Estimated by a model fitted to DFT

compound  case  method  binding energy (positive if they attract) (Nb_Hf(+1) + W_Hf(+1) → Nb_Hf–W_Hf(+2)) [eV]
monoclinic hafnium(IV) oxide  Nb-W pair (Nb_Hf–W_Hf)  ML-HSE06  -0.11